* K2Ca5TcS3O18 [P213, No. 198]: ML-DFT (r2SCAN) electron band mass 33 mₑ
* C22H27Cl2NCa [C2, No. 5]: ML-r²SCAN+rVV10 electron band mass 6.3 mₑ
* SrLuHO2 [C2/m, No. 12]: ML-DFT (r2SCAN) electron band mass 1.26 mₑ
* Ca4PrNdAg2F16 [P21/c]: ML-DFT (r2SCAN) electron band mass 0.69 mₑ
* Rb2Ca(CS3)2 [Cccm]: ML-DFT (r2SCAN) electron band mass 1.22 mₑ
* La2YIn3Ga6Te6S12 [P21/m, No. 11]: ML-r²SCAN+rVV10 electron band mass 0.71 mₑ
* CeCdPa2O8 [I-4m2, No. 119]: ML-DFT (r2SCAN) electron band mass 16.3 mₑ
* Ra2SrPb3O8 [P-3m1, No. 164]: ML-DFT (r2SCAN) electron band mass 0.60 mₑ
* NaAuMnTe2 [P3m1]: ML-r²SCAN+rVV10 electron band mass 0.65 mₑ
* Ca3MgSi2O8 [I-4m2, No. 119]: ML-DFT (r2SCAN) electron band mass 0.50 mₑ
* CaAlF5 [Immm, No. 71]: ML-DFT (r2SCAN) electron band mass 0.59 mₑ
* Ca6HgPbSe8 [P2/m, No. 10]: ML-r²SCAN+rVV10 electron band mass 0.36 mₑ
* Ba3As2 [Fd-3m, No. 227]: ML-r²SCAN+rVV10 electron band mass 0.38 mₑ
* NaOH·H2O [Pbca, No. 61]: ML-r²SCAN+rVV10 electron band mass 0.50 mₑ
* Hf7TeO16 [P41212, No. 92]: ML-DFT (r2SCAN) electron band mass 4.0 mₑ
* Ni(NH3)4(SeCN)2 [C2/m]: ML-r²SCAN+rVV10 electron band mass 4.3 mₑ
* Rb9Sc3Mn2V7F30 [P1, No. 1]: ML-r²SCAN+U electron band mass 4.3 mₑ
* LiGd2RuO6 [P21/c, No. 14]: ML-DFT (r2SCAN) electron band mass 4.2 mₑ
* EuBr2·6H2O [P321, No. 150]: ML-r²SCAN+rVV10 electron band mass 0.40 mₑ
* Sm4PdO7 [P-1, No. 2]: ML-DFT (r2SCAN) electron band mass 1.06 mₑ
* CaRh2O4 [Pmmn, No. 59]: ML-DFT (r2SCAN) electron band mass 1.23 mₑ
* NaTaCl6 [P-31m, No. 162]: ML-r²SCAN+rVV10 electron band mass 3.9 mₑ
* BiMg2CrO6 [Cmcm, No. 63]: ML-r²SCAN+U electron band mass 4.5 mₑ
* SrCeLi2F8 [Cmce, No. 64]: ML-DFT (r2SCAN) electron band mass 48 mₑ
* MnGeTaO6 [R3, No. 146]: ML-r²SCAN+U electron band mass 2.42 mₑ
* YWN3 [C2/c, No. 15]: ML-r²SCAN, without spin-orbit coupling, over all directions electron band mass 1.79 mₑ
* LiSbS2 [C2/c]: ML-DFT (r2SCAN) electron band mass 0.32 mₑ
* Ag2SeF6 [C2/m, No. 12]: ML-DFT (r2SCAN) electron band mass 1.18 mₑ
* B9TiO20 [P-1]: ML-r²SCAN+U+rVV10 electron band mass 26.9 mₑ
* SrLi2SiSe2S2 [C2, No. 5]: ML-DFT (r2SCAN) electron band mass 0.49 mₑ
* Sr4Sc2O6Te [I4/mmm, No. 139]: ML-r²SCAN+rVV10 electron band mass 0.72 mₑ
* Am2MgHfO6 [C2/m, No. 12]: ML-DFT (r2SCAN) electron band mass 13.3 mₑ